Estimates, from a fitted model

# ML-estimated optical dielectric constant; ML-estimated room-temperature thermal conductivity [W/(cm K)]; ML-estimated T_m [kelvin]
GeAg2O3: 4.3, 0.012, 1026
LiNbSiO5 (Pnma): 3.6, 0.031, 1543
Nd2Bi4O9 (Pbca): 5.3, 0.012, 1390
Mg2Al4SiHg2Se12: 5.9, 0.0079, 1219
Bi3IO4: 6.6, 0.012, 1138
ScBr3 (scandium bromide): 3.8, 0.017, 1009
LiMgAsS4: 4.7, 0.018, 923
As2Be0.94Mg0.06: 10, 0.11, 1239
TaAgBr6: 4.7, 0.0049, 620
Sn2O3 (tin sesquioxide) (Ia-3): 4.9, 0.051, 1140
Ba3Mg2Al2Ru12O26: 7.2, 0.027, 1608
Sr2Y2Cu3Si4S16: 5.7, 0.0080, 1287
Li2GeSnSe4: 9, 0.012, 981
Ca2Ba2Fe12O22: 4.6, 0.040, 1676
Mg3Bi1.08Sb0.92: 14, 0.013, 1141
Al0.5In0.5N: 5.1, 0.28, 2085